# Properties predicted by machine learning for possibly hypothetical materials (not first-principles results)

When O on F's site in SrMgSbF (space group P4/nmm) is calculated with ML-hybrid DFT (HSE06) (remark: further charges may be stable), the charge-state transition level (−/0) referenced to the VBM is 0.01 eV. We ran ML-DFT (r2SCAN) on orthorhombic Cs2Al2As2O7 (space group Imm2) and found that its hole eff. mass is 5.3 m_e. We ran ML-DFT (r2SCAN) on rhombohedral Sc12NiIr3Ru2 (space group R-3m) and found that its ħω_p is 2.04 eV. When the TlV/SiO2 interface is calculated with ML-DFT (r2SCAN) (remark: a learned potential made the glass; this method failed a lab check), the gate electrode EWF is 3.87 eV.